ML estimates for known or invented materials (not calculations)

With ML-DFT-r2SCAN, we obtain for LaCuCs2Se4 (space group I-4m2) a shear modulus G of 13.3 GPa.
With an ML model of the study of a defect (r2SCAN, against HSE06's band edges), we obtain for interstitial oxygen (O_i) in Ba2 Br1 O2 S1 Sb1 (space group P21/m) (remark: further charges may be stable) a defect formation energy E_f (E_F at midgap, most favorable chemical potentials) of 1.22 eV.
Calculations on the (101) surface of Ba12Y3Ag16As3Rh5 (space group P4/mmm) with ML-DFT-r2SCAN yield a surface formation energy of 0.62 J m-2.
With ML-DFT-r2SCAN, we obtain for Cu6 O4 Sr1 (space group Pban) (T = 300 K) a k_L (no isotope scattering) of 1.60 W m-1 K-1.
Calculations on Be1 Co2 Cu2 O11 Si1 Zr1 (space group R3) with ML-PBE0 yield an E_f of -1.78 eV atom⁻¹.
With ML-r2SCAN+rVV10, we obtain for tetragonal tin (101) deposited on tetragonal silver gallium selenide (101), coincidence cell 3 (remark: this method failed a lab check) an interface separation energy of 0.70 J m-2.
Calculations on the (170) surface plane of Pd1 Pt2 Y3 (space group Cmmm) with ML-DFT-r2SCAN yield a work function of 3.14 eV.
With ML-r2SCAN+rVV10, we obtain for melt-quenched amorphous Zn/B-doped GeO2 (11 cation % Zn and 7 cation % B) (remark: a learned potential made the glass) an elastic modulus of 45.5 GPa.
Calculations on O13 P1 Pb4 Sb1 Sn2 (space group C2) with ML-DFT-HSE06 yield a predicted VBM–CBM gap of 2.65 eV.
With ML-r2SCAN+rVV10, we obtain for amorphous H54Ca35W11 oxynitride with 40% N (remark: a learned potential made the glass) a formation energy of -1.87 eV atom⁻¹.
Calculations on the yttrium monotelluride/aluminum nitride (10-10) interface with ML-DFT-r2SCAN yield an interfacial energy per unit area (γ_int) of 1.37 J m-2.
Calculations on the (001) surface plane of Cr5 Si1 (space group Cmmm) with ML-DFT-r2SCAN yield a surface formation energy of 2.37 J m-2.
With ML-DFT-HSE06, we obtain for Ca2 Cs2 O6 Te1 (space group Aem2) an E_f of -1.97 eV atom⁻¹.
Calculations on melt-quenched amorphous silicon-antimony-sulfur (29 at.% Si, 22 at.% Sb and 49 at.% S) with ML-DFT-HSE06 (remark: a learned potential made the glass) yield a predicted band gap (tail states excluded) of 2.36 eV.
With ML-r2SCAN and r2SCAN+rVV10, we obtain for La3 Na4 Pt4 S12 Y1 (space group C2/m) a clamped-ion dielectric permittivity ε(∞) of 6.68.
With ML-DFT-r2SCAN, we obtain for Al3 Ga2 Mo1 Ni1 Pd9 Pt1 (space group P-62m) an incompressibility of 183 GPa.
Calculations on S on Sb's site in CuSb2 (space group P21/c) (in the growth that favours it most) with ML-r2SCAN with HSE06 band edges (remark: further charges may be stable) yield a formation energy with the Fermi level at midgap of 1.38 eV.
With ML-DD-RSH-CAM, we obtain for a selenium monovacancy (V_Se) in Al2 Li2 Se1 Te3 (space group C2) (remark: further charges may be stable) an E(0/−1) - E_VBM of 3.00 eV.
With ML-DFT-r2SCAN, we obtain for the (113) surface of Y2P5 (space group Pmmn) a work function of 4.24 eV.
Calculations on Nb6 Se1 Si2 Te3 (space group P-62m) with ML-DFT-HSE06 yield a predicted VBM–CBM gap of 0.00 eV.
Calculations on the interface of Ga0.25Al0.75As with ZnS0.625Se0.125Te0.25, strained to AlAs0.9375P0.0625 (001) with ML-HSE06 + SOC (remark: this method failed a lab check) yield a CBO (ZnS0.625Se0.125Te0.25 − Al0.75Ga0.25As) of -0.16 eV.
With ML-DFT-r2SCAN, we obtain for Ir2 Si1 Sn1 (space group F-43m) an incompressibility of 199 GPa.
With ML-r2SCAN, quasi-harmonic to first order, we obtain for Nb4 Pd4 Si7 (space group I4/mmm) a r2SCAN-calculated average linear thermal expansivity at room temperature of 8.8 ×10⁻⁶ K⁻¹.
With ML-r2SCAN+rVV10, we obtain for a-Ga3As (remark: a learned potential made the glass) a formation energy of -0.02 eV atom⁻¹.